# Estimates from a network trained on simulations

When monolayer Sb2Te3 on Zn(0001) is calculated with ML-r2SCAN+rVV10, the unrelaxed work of separation W$_{sep}$ is 0.49 J/m^2.
We ran ML-r2SCAN+rVV10 on germanium-tellurium-sulfur glass (19 at.% Ge, 21 at.% Te and 60 at.% S) (remark: a learned potential made the glass) and found that its formation energy relative to the pure elements is -0.11 eV atom⁻¹.
When CaW3Ir (Cmmm) is calculated with ML-r²SCAN, the bulk modulus is 186 GPa.
We ran ML-HSE06 + spin-orbit coupling on the interface of InAs with Zn$_{0.3125}$Cd$_{0.6875}$Se, pseudomorphic on GaAs$_{0.25}$P$_{0.75}$(001) (remark: this method failed a lab check) and found that its valence-band edge of InAs above that of Zn$_{0.3125}$Cd$_{0.6875}$Se is 1.01 eV.
We ran ML-r2SCAN+rVV10 on a (0 1 0) slab of AlSeI (Pca2$_1$) and found that its valence band maximum below the vacuum level is 6.53 eV.
We ran ML-r2SCAN+rVV10 on BaSe(100) [Fm$\bar{3}$m]/KHgF$_3$(100) [Pm$\bar{3}$m] (remark: this method failed a lab check) and found that its separation work is 1.47 J/m^2.
When a (1 1 2) slab of Zn-Ru compound Zn$_3$Ru$_4$ (I4/mmm) is calculated with ML-r²SCAN, the surface energy is 1.84 J/m^2.
When amorphous Ge51Ga5Te44 is calculated with ML-r2SCAN+rVV10 (remark: a learned potential made the glass), the elastic modulus is 35.4 GPa.
We ran ML-r²SCAN on the B–Fe antisite pair in Fe$_3$B$_4$ (iron boride) (Immm) (charge: 0) and found that its site-exchange energy for two neighboring atoms is 4.15 eV.
We ran ML-r²SCAN on a dilute Ru dopant in face-centered cubic palladium and found that its solution energy relative to the elemental solute is 0.49 eV.
When Br$_{O}$ in ordered Ge$_{0.5}$Si$_{0.5}$O$_2$ (I4$_1$/amd) is calculated with ML-PBE0 (remark: further charges may be stable), the (+/0) thermodynamic transition level above the valence band edge is 5.21 eV.
We ran ML-HSE on Al$_{Hf}$ in CsHfF$_5$ (cesium hafnium fluoride) (Cmce) (remark: further charges may be stable) and found that its (0/−) thermodynamic transition level above the valence band edge is 1.85 eV.
When Ta(110) on YAlO3(010) (orthorhombic perovskite structure) is calculated with ML-r2SCAN+rVV10 (remark: this method failed a lab check), the ideal work of separation (W$_{sep}$) is 2.78 J/m^2.
We ran ML-r2SCAN+rVV10 on silicon-antimony-tellurium-selenium glass (22 at.% Si, 8 at.% Sb, 40 at.% Te and 30 at.% Se) (remark: a learned potential made the glass) and found that its density is 4.37 g/cm³.
We ran ML-r²SCAN on a neutral La vacancy in La8AgGa2 (C2/m) (La-rich) and found that its formation energy E$_f$ is 1.03 eV.
When RuAl(110) on WSi2(101) (molybdenum disilicide structure) is calculated with ML-r2SCAN+rVV10 (remark: this method failed a lab check), the ideal work of separation (W$_{sep}$) is 4.05 J/m^2.